Surrogate-model predictions

compound  space group  system  functional  binding energy (positive if they attract) (Be_Ga(-1) + Cr_i(+2) → Be_Ga–Cr_i(+1)) [eV]
zinc-blende GaAs  F-43m  single Be atom replacing Ga in the first coordination shell of an extra Cr atom between lattice sites  ML-HSE06  0.86